Q: What does ML-r2SCAN+rVV10 with HSE06 band edges give for O_i in InKO2 in No. 166 (Δμ at the growth limit of lowest defect ΔH_f) (remark: further charges may be stable)?
A: The formation energy ΔE_f with the Fermi level at the center of the bandgap is 2.51 eV.

Task: estimate the ML-r2SCAN+rVV10 result for bilayer FeCoTe4 (remark: this method failed a lab check).
Answer: work of separation 0.566 J/m^2

Task: estimate the ML-r²SCAN result for MgInSiSb2Pd in No. 1.
Answer: B_0 64 GPa

Task: estimate the ML-r2SCAN with HSE06 band edges result for the V2C/In2AsP(001) contact (remark: this method failed a lab check).
Answer: Φ_Bn -0.05 eV

Q: What does ML-r²SCAN give for AlNbNi2 in No. 225?
A: The electron-phonon resistivity at 300 K is 78 micro-ohm cm.

Task: estimate the ML-r2SCAN+rVV10 result for In9Si8Ag8Sb3 in Amm2.
Answer: shear elastic modulus 24.7 GPa

Q: What does ML-r2SCAN+rVV10 with HSE06 band edges give for cubic GaSb(111)A deposited on tetragonal BaTiO3(110)?
A: The barrier height for holes going from GaSb to BaTiO3 is 3.37 eV.

Task: estimate the ML-HSE06 result for NaPaSiO5 in C2/c.
Answer: estimated energy band gap 5.33 eV

Q: What does ML-HSE06 with spin–orbit coupling give for the In0.6875Ga0.3125As/Cd0.875Mg0.125S0.3125Se0.6875 interface grown on AlSb(001) (remark: this method failed a lab check)?
A: The barrier height for electrons going from In0.6875Ga0.3125As to Cd0.875Mg0.125S0.3125Se0.6875 is 0.47 eV.

Q: What does ML-r2SCAN with hybrid band edges give for a-Ti0.7In0.3O1.85 on InGaP2 (remark: a learned potential made the glass; this method failed a lab check)?
A: The conduction band offset (Ti0.7In0.3O1.85 relative to InGaP2) is 0.65 eV.

Q: What does ML-r²SCAN give for AlCu2Mn2 in No. 194?
A: The heat of formation is -0.14 eV/atom.

Task: estimate the ML-r²SCAN result for GdBO3 in No. 2.
Answer: high-frequency dielectric constant ε_∞ 3.46

Q: What does ML-HSE06 with spin–orbit coupling give for Si0.03125Ge0.96875/Si0.46875Ge0.40625Sn0.125 on Si0.28125Ge0.71875(001) (remark: this method failed a lab check)?
A: The barrier height for electrons going from Si0.03125Ge0.96875 to Si0.46875Ge0.40625Sn0.125 is -0.16 eV.

Q: What does ML-RPBE give for the (310) surface of MnGe4 in No. 229?
A: The RPBE ΔE_ads(*C) is 3.36 eV.

Task: estimate the ML-r2SCAN+D4 result for O in Pbcn.
Answer: heat of formation -0.26 eV/atom

Task: estimate the ML-r2SCAN+rVV10 with HSE06 band edges result for Ge_P in SiP in No. 36 (remark: further charges may be stable).
Answer: charge-state transition level (0/−) referenced to the VBM 0.48 eV